Surrogate-model predictions

orthorhombic NiGe(101) on top of hexagonal Ho(10-10)
functional: estimated r2SCAN+rVV10
work of separation: 3.33 J/m²

hexagonal Sc5Si3(10-10) on top of orthorhombic Ir2Si(100)
functional: estimated r2SCAN+rVV10
work of separation: 5.11 J/m²

cubic SrTe(100) on top of orthorhombic TlI(001)
functional: estimated r2SCAN+rVV10
work of separation: 0.43 J/m²

tetragonal NbPd3(101) on top of monoclinic Nb2O5(100)
functional: estimated r2SCAN+rVV10
remark: this method failed a lab check: work of separation
work of separation: 2.75 J/m²